# ML estimates for materials that may not exist (not first-principles results)

hexagonal CaBe3O4 (space group No. 190)
functional: ML-DFT (r2SCAN)
predicted least direct gap slope with log volume: -3.04 eV

rhombohedral CdCo2F6 (space group No. 146)
functional: ML-r2SCAN+U
predicted least direct gap slope with log volume: -0.14 eV

cubic Cs2KTbF6 (space group No. 225)
functional: ML-r2SCAN+rVV10
remark: 4f levels left out
predicted least direct gap slope with log volume: -5.07 eV

Ba7Y5Cl5O12 (space group Cmc21)
functional: ML-DFT (r2SCAN)
predicted least direct gap slope with log volume: -0.28 eV

monoclinic BaCo2(NbO4)2 (space group No. 14)
functional: ML-r2SCAN+U
predicted least direct gap slope with log volume: 2.25 eV

monoclinic PbSnF5 (space group No. 15)
functional: ML-r2SCAN+U
predicted least direct gap slope with log volume: 0.13 eV

Li2Tl2SeS3 (space group C2)
functional: ML-DFT (r2SCAN)
predicted least direct gap slope with log volume: -1.41 eV

orthorhombic AgCo(CN)4 (space group No. 63)
functional: ML-r2SCAN+rVV10
predicted least direct gap slope with log volume: 1.06 eV

hexagonal SrCa2Y6O12 (space group No. 174)
functional: ML-DFT (r2SCAN)
predicted least direct gap slope with log volume: 0.21 eV

monoclinic C10H18P2O8Zn (space group No. 14)
functional: ML-r2SCAN+rVV10
predicted least direct gap slope with log volume: 0.56 eV

triclinic C14H14Cu2I2N4 (space group No. 2)
functional: ML-r2SCAN+rVV10
predicted least direct gap slope with log volume: 0.26 eV

hexagonal Dy3BeYS7 (space group No. 173)
functional: ML-DFT (r2SCAN)
remark: 4f levels left out
predicted least direct gap slope with log volume: 3.29 eV

HP-rubidium triborate
functional: ML-DFT (r2SCAN)
predicted least direct gap slope with log volume: -7.69 eV

triclinic NdOI (space group No. 2)
functional: ML-DFT (r2SCAN)
remark: 4f levels left out
predicted least direct gap slope with log volume: 1.12 eV

tetragonal SrCu3SnMo3O8 (space group No. 119)
functional: ML-r2SCAN+U
predicted least direct gap slope with log volume: -0.55 eV

Y2NBr3 (space group I-42m)
functional: ML-DFT (r2SCAN)
predicted least direct gap slope with log volume: 1.25 eV

monoclinic Rb4Na2Li2Ga2Te9 (space group No. 11)
functional: ML-DFT (r2SCAN)
predicted least direct gap slope with log volume: 0.40 eV

Be3Al2C3 (space group P63cm)
functional: ML-DFT (r2SCAN)
predicted least direct gap slope with log volume: -0.37 eV

monoclinic Ca2Na2TeO6 (space group No. 12)
functional: ML-DFT (r2SCAN)
predicted least direct gap slope with log volume: -5.24 eV

monoclinic P8O17 (space group No. 11)
functional: ML-r2SCAN+rVV10
predicted least direct gap slope with log volume: 0.21 eV

LaMgAgSe3 (space group P21/m)
functional: ML-r2SCAN+rVV10
predicted least direct gap slope with log volume: 1.26 eV

hexagonal NaPaO2 (space group No. 194)
functional: ML-DFT (r2SCAN)
predicted least direct gap slope with log volume: 0.34 eV

triclinic CsMgNO4 (space group No. 1)
functional: ML-r2SCAN+rVV10
predicted least direct gap slope with log volume: -1.24 eV

rhombohedral Li7SrY2B15O30 (space group No. 155)
functional: ML-DFT (r2SCAN)
predicted least direct gap slope with log volume: -2.41 eV

orthorhombic CdInGaO4 (space group No. 63)
functional: ML-DFT (r2SCAN)
predicted least direct gap slope with log volume: -4.48 eV

CuCrAsO6 (space group P42nm)
functional: ML-r2SCAN+U
predicted least direct gap slope with log volume: -2.80 eV

monoclinic C5H5BrCuN3O2 (space group No. 14)
functional: ML-r2SCAN+rVV10
predicted least direct gap slope with log volume: 0.11 eV

monoclinic C7H4N2O2Se (space group No. 4)
functional: ML-r2SCAN+rVV10
predicted least direct gap slope with log volume: 1.60 eV

rhombohedral Ca3YCrO6 (space group No. 167)
functional: ML-r2SCAN+U
predicted least direct gap slope with log volume: 0.79 eV

monoclinic PbMgOCl2 (space group No. 14)
functional: ML-DFT (r2SCAN)
predicted least direct gap slope with log volume: 1.35 eV

rhombohedral K3WO3F3 (space group No. 146)
functional: ML-DFT (r2SCAN)
predicted least direct gap slope with log volume: -1.15 eV